hexagonal B2Si3O9 [P63/m], (10-10)-oriented surface / ML-r2SCAN meta-GGA / filled surface-state position with respect to the VB maximum: 1.19 eV
rhombohedral Sr7Zr(BO3)6 [R-3], (10-11)-oriented surface / ML-r2SCAN meta-GGA / filled surface-state position with respect to the VB maximum: 1.01 eV
ZrBiO4 [C2/m], (110) surface / ML-r²SCAN+U / filled surface-state position with respect to the VB maximum: 0.203 eV
orthorhombic Ca4Mn3O10 [Cmce], (100)-oriented surface / ML-r²SCAN+U / filled surface-state position with respect to the VB maximum: 0.63 eV